compound, theory, rigid work of separation [J m⁻²]
palladium ditelluride/single-layer zirconium nitride chloride junction, ML-r²SCAN+rVV10, 0.20
purple plague (111)/single-layer bismuth oxyiodide junction, ML-r²SCAN+rVV10, 0.34
PdBi2/single-layer lead iodide junction, ML-r²SCAN+rVV10, 0.22
PtTe/single-layer antimonene junction, ML-r²SCAN+rVV10, 0.39
cobalt disilicide (111)/single-layer tin diselenide junction, ML-r²SCAN+rVV10, 1.18
CuZn(110)/single-layer antimony telluride junction, ML-r²SCAN+rVV10, 0.82
graphite/single-layer MoSSe (S side down) junction, ML-r²SCAN+rVV10, 0.33
monolayer phosphorene on Ti2CCl2, ML-r²SCAN+rVV10, 0.26